Calculated results with some random noise added

- zinc-blende GaAs, substitutional Te on the As site and a single Te atom replacing As on neighbouring sites: approximate HSE06 charge-neutral pair binding energy 0.31 eV
- crystalline InGaZnO4, with Ga and Zn ordered in rows, Si in place of one Ga atom next to an O_i interstitial: approximate HSE06 binding energy (positive if they attract) (Fermi level at the conduction band's bottom) 1.61 eV
- zinc-blende SiGe, B_Si-Sn_Ge complex, an ordered alloy: approximate HSE06 (remark: B_Si–Sn_Ge(-1) can rearrange into a lower defect; B_Si(-1) can rearrange into a lower defect; Sn_Ge(0) can rearrange into a lower defect) neutral-state association energy 0.18 eV
- HfSiO4 in I41/amd, B_Si-La_Hf complex: approximate HSE06 binding energy (positive if they attract) (B_Si(+1) + La_Hf(-1) → B_Si–La_Hf(0)) 1.59 eV
- HfZrO4 in Pc, Al_Hf-Ta_Hf complex, an ordered alloy: approximate HSE06 (remark: the host may rearrange around Al_Hf–Ta_Hf(+2); the host may rearrange around Al_Hf(+1)) binding energy (positive if they attract) (Al_Hf(+1) + Ta_Hf(+1) → Al_Hf–Ta_Hf(+2)) -0.45 eV
- cubic Y2O3 in Ia-3, one Zr atom in place of a host Y atom directly beside substitutional Hf on the Y site: approximate HSE06 fixed-charge binding energy for Hf_Y(+1) + Zr_Y(0) → Hf_Y–Zr_Y(+1) -0.44 eV
- silicon, nearest-neighbor pair of an extra, interstitial F atom and Te at a Si site: approximate HSE06 pair binding energy for a Fermi level at mid-gap 1.01 eV
- sinoite (Si2N2O), B on the Si site next to substitutional B on the Si sublattice: approximate HSE06 binding energy (positive if they attract) (B_Si(-1) + B_Si(0) → B_Si–B_Si(-1)) 0.49 eV
- MgO in Fm-3m, Al on the Mg sublattice and one Ga atom in place of a host Mg atom on neighbouring sites: approximate HSE06 pair binding energy for a Fermi level at the conduction band's bottom 0.24 eV
- α-quartz SiO2, nearest-neighbour pair of substitutional Ge on the Si site and one F atom in an interstitial position: approximate HSE06 (remark: Ge_Si–F_i(+1) can rearrange into a lower defect; Ge_Si–F_i can rearrange into a lower defect; F_i(+1) can rearrange into a lower defect; F_i can rearrange into a lower defect) binding energy when E_F lies at the valence band's top 0.05 eV
- 4H-SiC, nearest-neighbor pair of a Cl_C substitution and substitutional B on the C sublattice: approximate HSE06 reaction energy gain for B_C(-1) + Cl_C(-1) → B_C–Cl_C(-2) 0.47 eV
- polar orthorhombic HfO2, La on Hf's site next to N on O's site: approximate HSE06 binding energy (positive if they attract) (La_Hf(-1) + N_O(+1) → La_Hf–N_O(0)) 0.81 eV
- α-SnO, vacancy on the Sn site next to a missing Sn atom: approximate HSE06 (remark: the host may rearrange around v_Sn–v_Sn(-2)) E_B (neutral) 0.19 eV
- α-Al2O3, first-neighbour pair formed by the C_Al substitutional defect and Cl at a site normally held by O: approximate HSE06 (remark: a lower state of C_Al–Cl_O(+3) may be missing; C_Al–Cl_O can rearrange into a lower defect) binding energy of the pair in charge state +3 0.73 eV
- wurtzite GaN in P63mc, O_N substitution next to a vacant nitrogen site: approximate HSE06 binding energy (positive if they attract) (O_N(+1) + v_N(0) → O_N–v_N(+1)) 0.48 eV
- β-Si3N4 in P63/m, carbon at a silicon site paired with carbon on the silicon site: approximate HSE06 binding energy at E_F = mid-gap 0.1 eV